Estimates, from a fitted model

For each compound: ML-estimated atomic volume [Å³]; ML-estimated enthalpy of formation [eV/atom]
Th0.6Nd0.4Pt, 24 -1.2
PuCd2, 24 -0.30
PuP2H2SiO6, 12.6 -2.4
AmF3, 13.2 -4.1
ThPbO3, 16.7 -2.9
RbUBO5, 15.6 -2.9
RbNpSe2O8, 15.9 -1.8
UK2P2H2SiO8 (No. 14), 14.2 -2.5
USbN, 19.5 -1.2
RhU3S4, 21 -1.6
TiK3U2HO13, 15.2 -2.5
K2UCrCl2O12, 16.1 -1.4
Li3NpW2O10, 11.7 -2.6
Zr6NpI12, 33 -1.1
UMo2As (Pnma), 17.7 -0.42
TbGa3Th, 23 -0.69